Estimates only: a machine-learned model predicted what each named method would give, and no value below is a calculation or measurement. Some random noise has been added.

We report the estimated HSE06 pair stabilization energy (energy saved by combining two neutral defects into a neutral complex) for Co at an interstitial site and the S-on-F substitution in adjacent positions in the fluorite CaF2 lattice as 6.3 eV.
The estimated HSE06 prediction for the pair stabilization energy (energy saved by combining two neutral defects into a neutral complex) of Hf0.5Zr0.5O2 in hafnia's polar orthorhombic form, with Hf and Zr in alternate (001) planes containing interstitial O and one Fe atom in an interstitial position as nearest neighbours is 3.8 eV.
The estimated HSE06 value of the association energy (energy released on pairing, with all species neutral) for the nearest-neighbour pair of one Sn atom in place of a host Si atom and a single F interstitial in SiC (F-43m) is 1.2 eV.
Our estimated HSE06 estimate of the defect-defect binding energy for the nearest-neighbour pair of the C_i defect and the Al_i defect in SnO2 (P42/mnm) (remark: all defects neutral) is 0.74 eV.
Estimated HSE06 puts the pair binding strength (energy by which the neutral pair lies below its separate neutral constituents) for zinc-blende BAs containing an extra Au atom between lattice sites and Si substituting for B as nearest neighbours at 1.1 eV.
